crystal  theory  remark  φ$_{Bn}$ [eV]
GdN(10-10) (P6$_3$mc) covered by α-Al(100)  ML-r2SCAN+rVV10 with HSE06 band edges  this method failed a lab check; 4f levels left out  0.5